Estimates from a network trained on simulations for materials that may not exist

According to ML-r2SCAN with hybrid band edges, the a-Pt$_{0.8}$B$_{0.2}$O$_{1.9}$/GaN insulator-semiconductor interface (remark: a learned potential made the glass; this method failed a lab check) has an electron barrier of 1.0 eV.
At the ML-r2SCAN with hybrid band edges level, amorphous Mg2Y2O5 on monolayer MoS2 (remark: a learned potential made the glass; this method failed a lab check) shows an electron barrier of 3.3 eV.
According to ML-r2SCAN with hybrid band edges, the a-Al$_{0.6}$Y$_{0.4}$O$_{1.5}$/GaN insulator-semiconductor interface (remark: a learned potential made the glass; this method failed a lab check) has an electron barrier of 2.0 eV.
According to ML-r2SCAN with hybrid band edges, the a-Sr$_{0.6}$Sn$_{0.4}$O$_{1.4}$/WSe$_{2}$ monolayer insulator-semiconductor interface (remark: a learned potential made the glass; this method failed a lab check) has an electron barrier of 1.3 eV.
According to ML-r2SCAN with hybrid band edges, the a-Si$_{0.8}$Nb$_{0.2}$O$_{2.1}$/InAs insulator-semiconductor interface (remark: a learned potential made the glass; this method failed a lab check) has an electron barrier of 3.6 eV.
According to ML-r2SCAN with hybrid band edges, the a-Sr$_{0.9}$Ge$_{0.1}$O$_{1.1}$/GaN insulator-semiconductor interface (remark: a learned potential made the glass; this method failed a lab check) has an electron barrier of 1.2 eV.
At the ML-r2SCAN with hybrid band edges level, amorphous La0.9Be0.1O1.45 on InGaSb2 (remark: a learned potential made the glass; this method failed a lab check) shows an electron barrier of 3.0 eV.
According to ML-r2SCAN with hybrid band edges, amorphous AlLuO3 on monolayer MoTe2 (remark: a learned potential made the glass; this method failed a lab check) has an electron barrier of 2.2 eV.
At the ML-r2SCAN with hybrid band edges level, the a-Hf$_{0.6}$Si$_{0.4}$O$_{1.71}$N$_{0.19}$/4H-SiC insulator-semiconductor interface (remark: a learned potential made the glass; this method failed a lab check) shows an electron barrier of 1.4 eV.
According to ML-r2SCAN with hybrid band edges, the a-Mg$_{0.6}$Sc$_{0.4}$O$_{1.2}$/GaAs insulator-semiconductor interface (remark: a learned potential made the glass; this method failed a lab check) has an electron barrier of 1.9 eV.
At the ML-r2SCAN with hybrid band edges level, the a-Si$_{0.6}$B$_{0.4}$O$_{1.8}$/Ge insulator-semiconductor interface (remark: a learned potential made the glass; this method failed a lab check) shows an electron barrier of 4.7 eV.
At the ML-r2SCAN with hybrid band edges level, the a-Ta$_{0.6}$Zr$_{0.4}$O$_{2.3}$/MoS$_{2}$ monolayer insulator-semiconductor interface (remark: a learned potential made the glass; this method failed a lab check) shows an electron barrier of 1.3 eV.